## β-Al0.25In0.5Ga1.25O3/β-Al1.5In0.5O3 on β-In0.25Ga1.75O3(010)
an ML model of a dielectric-dependent hybrid + SOC results
remark: this method failed a lab check
conduction-band edge of β-Al1.5In0.5O3 above that of β-Al0.25In0.5Ga1.25O3: 1.08 eV

## LaGa0.75Sc0.25O3/K0.5Na0.5NbO3 heterojunction, (001) orientation, at the in-plane lattice constant of YInO3
an ML model of a dielectric-dependent hybrid + SOC results
remark: this method failed a lab check
conduction-band edge of K0.5Na0.5NbO3 above that of LaGa0.75Sc0.25O3: -3.19 eV

## AgNbO3/LaGa0.25Sc0.75O3 heterojunction, (001) orientation, at the in-plane lattice constant of Ba0.5Ca0.5TiO3
an ML model of a dielectric-dependent hybrid + SOC results
remark: this method failed a lab check
conduction-band edge of LaGa0.25Sc0.75O3 above that of AgNbO3: 3.41 eV

## KNbO3/LaAlO3 heterojunction, (001) orientation, at the in-plane lattice constant of SrTiO3
an ML model of a dielectric-dependent hybrid + SOC results
remark: this method failed a lab check
conduction-band edge of LaAlO3 above that of KNbO3: 2.55 eV

## PbTiO3/PbTi0.25Ge0.75O3 heterojunction, (001) orientation, at the in-plane lattice constant of SrHf0.25Ti0.75O3
an ML model of a dielectric-dependent hybrid + SOC results
remark: this method failed a lab check
conduction-band edge of PbTi0.25Ge0.75O3 above that of PbTiO3: 0.03 eV

## β-Al1.5In0.25Ga0.25O3/β-(Al0.375Ga0.625)2O3 heterojunction, (010) orientation, at the in-plane lattice constant of β-Al0.75In0.25GaO3
an ML model of a dielectric-dependent hybrid + SOC results
remark: this method failed a lab check
conduction-band edge of β-Al0.75Ga1.25O3 above that of β-Al1.5In0.25Ga0.25O3: -0.19 eV

## β-Al0.5In0.5GaO3/β-Al0.25In0.25Ga1.5O3 heterojunction, (010) orientation, at the in-plane lattice constant of β-In0.5Ga1.5O3
an ML model of a dielectric-dependent hybrid + SOC results
remark: this method failed a lab check
conduction-band edge of β-Al0.25In0.25Ga1.5O3 above that of β-Al0.5In0.5GaO3: 0.01 eV

## AgNbO3/Ca0.5Pb0.5SnO3 heterojunction, (001) orientation, at the in-plane lattice constant of BaSn0.25Ti0.75O3
an ML model of a dielectric-dependent hybrid + SOC results
remark: this method failed a lab check
conduction-band edge of Ca0.5Pb0.5SnO3 above that of AgNbO3: 1.13 eV

## Ba0.5Pb0.5SnO3/SrSnO3 on NdScO3(001)
an ML model of a dielectric-dependent hybrid + SOC results
remark: this method failed a lab check
conduction-band edge of SrSnO3 above that of Ba0.5Pb0.5SnO3: 0.52 eV

## β-Al0.5Ga1.5O3/β-Al1.25In0.25Ga0.5O3 on β-Al0.25Ga1.75O3(010)
an ML model of a dielectric-dependent hybrid + SOC results
remark: this method failed a lab check
conduction-band edge of β-Al1.25In0.25Ga0.5O3 above that of β-Al0.5Ga1.5O3: 0.25 eV

## K0.5Na0.5TaO3/SrTiO3 heterojunction, (001) orientation, at the in-plane lattice constant of LaGaO3
an ML model of a dielectric-dependent hybrid + SOC results
remark: this method failed a lab check
conduction-band edge of SrTiO3 above that of K0.5Na0.5TaO3: -0.09 eV

## PbTiO3/LaAl0.5Y0.5O3 heterojunction, (001) orientation, at the in-plane lattice constant of PrScO3
an ML model of a dielectric-dependent hybrid + SOC results
remark: this method failed a lab check
conduction-band edge of LaAl0.5Y0.5O3 above that of PbTiO3: 3.20 eV

## AgTa0.25Nb0.75O3/Ca0.5Pb0.5TiO3 heterojunction, (001) orientation, at the in-plane lattice constant of LaScO3
an ML model of a dielectric-dependent hybrid + SOC results
remark: this method failed a lab check
conduction-band edge of Ca0.5Pb0.5TiO3 above that of AgTa0.25Nb0.75O3: 0.41 eV

## β-Ga2O3/β-Al1.25Ga0.75O3 on β-Al1.25In0.25Ga0.5O3(001)
an ML model of a dielectric-dependent hybrid + SOC results
remark: this method failed a lab check
conduction-band edge of β-Al1.25Ga0.75O3 above that of β-Ga2O3: 1.16 eV

## AgTaO3/K0.5Ag0.5Nb0.75Sb0.25O3 heterojunction, (001) orientation, at the in-plane lattice constant of KTaO3
an ML model of a dielectric-dependent hybrid + SOC results
remark: this method failed a lab check
conduction-band edge of K0.5Ag0.5Nb0.75Sb0.25O3 above that of AgTaO3: -0.67 eV

## BiInO3/Ba0.5Pb0.5Zr0.75Hf0.25O3 heterojunction, (001) orientation, at the in-plane lattice constant of KNb0.5Sb0.5O3
an ML model of a dielectric-dependent hybrid + SOC results
remark: this method failed a lab check
conduction-band edge of Ba0.5Pb0.5Zr0.75Hf0.25O3 above that of BiInO3: 0.27 eV